A fitted model's guesses for real and hypothetical materials (not simulated directly)

With ML-r2SCAN, we obtain for Hf2Mn2Ni3Ru (R3m) a ħω_p of 2.83 eV. With ML-r2SCAN, we obtain for Ti3Ni3Ir5Pt4 (P-42m) a ħω_p of 3.55 eV.